cubic InAs(110)/rhombohedral GaF₃(101̄4) interface; ML-r2SCAN+rVV10 with HSE06 band edges; barrier height for holes going from InAs to GaF₃ 5.72 eV
pyrochlore La₂Zr₂O₇(110)/hexagonal MoS₂(0001) interface; ML-r2SCAN+rVV10 with HSE06 band edges; barrier height for holes going from La₂Zr₂O₇ to MoS₂ -0.91 eV
P63mc CdS(10-10) on Cmc21 Si2N2O(110); ML-r2SCAN+rVV10 with HSE06 band edges; barrier height for holes going from CdS to Si₂N₂O 0.76 eV
F-43m ZnS(110) on Pnnm CaBr2(010); ML-r2SCAN+rVV10 with HSE06 band edges; barrier height for holes going from ZnS to CaBr₂ 0.94 eV
cubic CsBr(100)/cubic GaP(110) interface; ML-r2SCAN+rVV10 with HSE06 band edges; barrier height for holes going from CsBr to GaP -1.76 eV
P2/c GdTaO4(001) on P-4m2 AlInP2(100) [zincblende (110)]; ML-r2SCAN+rVV10 with HSE06 band edges (remark: 4f levels left out); barrier height for holes going from GdTaO₄ to AlInP₂ -3.32 eV
trigonal MgCl₂(0001)/tetragonal AlInAs₂(112) [zincblende (110)] interface; ML-r2SCAN+rVV10 with HSE06 band edges; barrier height for holes going from MgCl₂ to AlInAs₂ -3.74 eV
Fm-3m Na2O(111) on F-43m AlSb(110); ML-r2SCAN+rVV10 with HSE06 band edges; barrier height for holes going from Na₂O to AlSb -0.38 eV